Neural-network predictions for possibly hypothetical materials (not simulated directly):

zinc aluminate [Fd-3m, cubic], Zn_Al | ML-hybrid DFT (HSE06) (remark: further charges may be stable) | (+/0) charge transition level above the VBM 0.31 eV
Ba2 O3 Zn1 [C2/c, monoclinic], V_O | ML-hybrid DFT (HSE06) (remark: further charges may be stable) | (+/0) charge transition level above the VBM 2.40 eV
In2 O5 Sn1 [Cmcm, orthorhombic], Mg_In | ML-r²SCAN with HSE06 band edges (remark: further charges may be stable) | (+/0) charge transition level above the VBM 0.67 eV
zinc silicon nitride [Pna21, orthorhombic], Li_Zn | ML-hybrid DFT (HSE06) (remark: further charges may be stable) | (+/0) charge transition level above the VBM 0.07 eV
tetragonal diarsenic pentoxide, C_As | ML-DD-RSH-CAM (remark: further charges may be stable) | (+/0) charge transition level above the VBM 1.89 eV
strontium cyanamide [R-3m, rhombohedral], Si_N | ML-DD-RSH-CAM (remark: further charges may be stable) | (+/0) charge transition level above the VBM 2.79 eV
YOF [R-3m], C on O's site | ML-r²SCAN with HSE06 band edges (remark: further charges may be stable) | (+/0) charge transition level above the VBM 3.46 eV
Mg4ZrN4 [P-1], Ce on Zr's site | ML-r²SCAN with HSE06 band edges (remark: further charges may be stable) | (+/0) charge transition level above the VBM 0.61 eV
Er2HfS5 [Pnma], F on Er's site | ML-r²SCAN with HSE06 band edges (remark: further charges may be stable; 4f levels left out) | (+/0) charge transition level above the VBM 0.48 eV
Gd2 O1 S2 [I-43m, cubic], V_S | ML-hybrid DFT (HSE06) (remark: further charges may be stable) | (+/0) charge transition level above the VBM 2.83 eV
calcium magnesium tungstate [Fm-3m, cubic], La_Ca | ML-r²SCAN with HSE06 band edges (remark: further charges may be stable) | (+/0) charge transition level above the VBM 3.80 eV
Au3 S3 Y1 [Im-3, cubic], Ni_Au | ML-r²SCAN+rVV10 with HSE06 band edges (remark: further charges may be stable) | (+/0) charge transition level above the VBM 0.52 eV
Ca2Hf7O16 [R-3], Nb on Hf's site | ML-r²SCAN with HSE06 band edges (remark: further charges may be stable) | (+/0) charge transition level above the VBM 4.03 eV
Ag1 Al1 O6 Ti2 [Immm, orthorhombic], O_i | ML-r²SCAN with HSE06 band edges (remark: further charges may be stable) | (+/0) charge transition level above the VBM 0.76 eV
La3SbSe6 [Cmc21], interstitial H | ML-hybrid DFT (HSE06) (remark: further charges may be stable) | (+/0) charge transition level above the VBM 0.94 eV
trilithium phosphate [Pmn21, orthorhombic], Mg_Li | ML-hybrid DFT (HSE06) (remark: further charges may be stable) | (+/0) charge transition level above the VBM 7.39 eV
Ga3 O14 Sb1 Si2 Sr3 [P321, trigonal], Mn_Ga | ML-r²SCAN with HSE06 band edges (remark: further charges may be stable) | (+/0) charge transition level above the VBM 2.50 eV
RbLuCr2O8 [C2/m], In on Lu's site | ML-DD-RSH-CAM (remark: further charges may be stable) | (+/0) charge transition level above the VBM 1.53 eV
Ca2InTaO6 [P21/c], Ta on In's site | ML-r²SCAN with HSE06 band edges (remark: further charges may be stable) | (+/0) charge transition level above the VBM 5.07 eV
Ca2 Mg1 O3 [Cmc21, orthorhombic], Ba_Ca | ML-r²SCAN with HSE06 band edges (remark: further charges may be stable) | (+/0) charge transition level above the VBM 0.80 eV
Mo1 P2 S1 Si1 [P3m1, trigonal], Li_i | ML-hybrid DFT (HSE06) (remark: further charges may be stable) | (+/0) charge transition level above the VBM 0.98 eV
Ag1 Cu1 Ga2 O4 [P-6m2, hexagonal], Sr_Ag | ML-r²SCAN with HSE06 band edges (remark: further charges may be stable) | (+/0) charge transition level above the VBM 1.55 eV
Al2 As4 Ca3 [C2/c, monoclinic], Tm_Ca | ML-hybrid DFT (HSE06) (remark: further charges may be stable; 4f levels left out) | (+/0) charge transition level above the VBM 1.62 eV
Sc2(CN2)3 [R-3c], Mn on Sc's site | ML-r²SCAN with HSE06 band edges (remark: further charges may be stable) | (+/0) charge transition level above the VBM 1.47 eV
Mg4 S1 Se3 [Pmn21, orthorhombic], Cu_Mg | ML-r²SCAN+rVV10 with HSE06 band edges (remark: further charges may be stable) | (+/0) charge transition level above the VBM 0.46 eV
Ba1 Mg2 P2 [P-3m1, trigonal], S_P | ML-hybrid DFT (HSE06) (remark: further charges may be stable) | (+/0) charge transition level above the VBM 1.79 eV
strontium metaniobate [Pbcn, orthorhombic], Al_Sr | ML-r²SCAN with HSE06 band edges (remark: further charges may be stable) | (+/0) charge transition level above the VBM 4.16 eV
Se5 Sn2 Zn1 [Cmcm, orthorhombic], V_Se | ML-DD-RSH-CAM (remark: further charges may be stable) | (+/0) charge transition level above the VBM 0.86 eV
Al2 Er1 N3 [Cc, monoclinic], Si_Al | ML-DD-RSH-CAM (remark: further charges may be stable; 4f levels left out) | (+/0) charge transition level above the VBM 4.26 eV
As2 S2 Se1 [P21/c, monoclinic], Te_As | ML-hybrid DFT (HSE06) (remark: further charges may be stable) | (+/0) charge transition level above the VBM 1.28 eV
RuSbS [P21/c], Ru vacancy | ML-hybrid DFT (HSE06) (remark: further charges may be stable) | (+/0) charge transition level above the VBM 0.48 eV
Hf2 N2 S1 [P-3m1, trigonal], Si_N | ML-hybrid DFT (HSE06) (remark: further charges may be stable) | (+/0) charge transition level above the VBM 1.53 eV